Output of a DFT surrogate for real and hypothetical materials

[ML-r2SCAN] AgMnCoAu intermetallic [F-43m]: predicted bandgap = 0.0 eV